Machine-learning estimates, not calculations

Task: estimate the estimated HSE06 hybrid DFT result for interstitial Co next to interstitial Co in diamond cubic Si in Fd-3m (remark: shallow levels aren't counted).
Answer: Ec − ε(+/0) 0.37 eV

Q: What does estimated r2SCAN meta-GGA give for migration of the N interstitial in YOF in R-3m, No. 166 (rhombohedral, q = +1)?
A: The migration barrier is 1.45 eV.

Task: estimate the surrogate HSE06 hybrid DFT result for the Cr_i–Sr_Al complex in alpha-Al2O3 in R-3c, No. 167 (remark: shallow levels aren't counted).
Answer: ε(3+/2+) − Ev 0.26 eV

Task: estimate the surrogate HSE06 hybrid DFT result for the Na_i–Hf_Zr complex in monoclinic ZrO2 in P21/c, No. 14 (remark: shallow levels aren't counted).
Answer: ε(+/-) − Ev 5.1 eV

Q: What does ML-estimated r2SCAN meta-GGA give for migration of the K interstitial in CaF2 in Fm-3m, No. 225 (fluorite-type, q = +1)?
A: The migration barrier is 2.22 eV.

Q: What does ML-predicted HSE06 hybrid DFT give for interstitial vanadium paired with a C antisite on the Si site in 4H-SiC?
A: The binding energy (C_Si[0] + vanadium_i[-] -> (C_Si-vanadium_i)[-], energy cost of separating the pair) is 1.8 eV.

Q: What does ML-predicted HSE06 hybrid DFT give for the Na_Ga–Cl_N complex in wurtzite GaN in P63mc, No. 186?
A: The binding energy (EF at midgap, energy cost of separating the pair) is 2.51 eV.

Task: estimate the estimated HSE06 hybrid DFT result for the Y_Hf–Mo_Hf complex in o-HfO2 in Pca21, No. 29 (remark: shallow levels aren't counted).
Answer: ε(5-/7-) − Ev 6.03 eV

Task: estimate the surrogate HSE06 hybrid DFT result for Sc on Zn's site next to Ti on Zn's site in wurtzite ZnO in P63mc.
Answer: binding energy (neutral defects, energy cost of separating the pair) -0.42 eV

Task: estimate the estimated HSE06 hybrid DFT result for Ge migration by the interstitial mechanism in ZnS in F-43m (zinc-blende, charge +4).
Answer: migration barrier 1.82 eV

Q: What does estimated HSE06 hybrid DFT give for the Sn_C–F_C complex in diamond (C) (remark: shallow levels aren't counted)?
A: The Ec − ε(+/0) is 3.28 eV.

Q: What does estimated HSE06 hybrid DFT give for Ge on Zn's site next to a vacancy of Ga in InGaZnO4 in P2/m (an ordered alloy)?
A: The binding energy (neutral defects, energy cost of separating the pair) is 4.42 eV.

Q: What does surrogate HSE06 hybrid DFT give for the V_Si–Sr_Si complex in alpha-quartz SiO2 in P3221, No. 154?
A: The binding energy (Sr_Si[2-] + V_Si[-] -> (Sr_Si-V_Si)[3-], energy cost of separating the pair) is 2.51 eV.

Q: What does ML-HSE06 hybrid DFT give for P on O's site next to Zr on Be's site in wurtzite BeO in P63mc (remark: shallow levels aren't counted)?
A: The ε(3+/2+) − Ev is 1.45 eV.

Q: What does ML-HSE06 hybrid DFT give for the P_O–F_O complex in rutile SnO2 (remark: shallow levels aren't counted)?
A: The ε(6+/4+) − Ev is 0.89 eV.

Q: What does ML-HSE06 hybrid DFT give for La on Al's site next to interstitial Cr in zinc-blende AlAs in F-43m?
A: The binding energy (EF at the VBM, energy cost of separating the pair) is 0.3 eV.